Estimates, from a fitted model

Columns: ML-estimated enthalpy of formation ΔH_f [eV/at.]; ML-estimated θ_D [kelvin]; ML-estimated average volume per atom [Å³]
Na4FeS3 (Cc) | -1.15 290 22
AgCu2 | 0.03 280 13.6
hexagonal CuSi (#194) | -0.03 410 14.1
Gd2B7 | -0.60 650 10.8
Cl6CuErNa | -1.86 190 25
Cd4PdF12 | -2.15 280 13.4
Ta3Os | -0.33 320 16.9
TlS4 | -0.12 160 26
K2AgYI6 | -1.41 120 40
NiSn2 | -0.24 240 19.4
La4In2Te9 | -1.34 190 32
Tl2S2.85Te0.15 | -0.24 140 26
Rh2Au5F21 | -1.20 190 13.9
Ba11Rh4 | -0.21 110 44
cesium trifluorozincate | -2.86 270 17.1
tetragonal Ni5P3 (#140) | -0.53 390 11.5